Surrogate-model predictions

crystal  system  functional  remark  0/-1 level relative to the VBM [eV]
α-quartz SiO2  complex of the Si vacancy and a C interstitial  ML-predicted HSE06  shallow levels aren't counted  4.51